Surrogate-model predictions

Task: estimate the estimated HSE06 result for Hf on O's site next to Si on Hf's site in monoclinic HfO2 (space group P21/c) (remark: shallow levels aren't counted).
Answer: transition level above valence band (-2/-3) 5.41 eV

Task: estimate the estimated HSE06 result for C on Al's site next to Ti on Al's site in wurtzite AlN (space group P63mc) (remark: shallow levels aren't counted).
Answer: transition level above valence band (+2/+1) 3.08 eV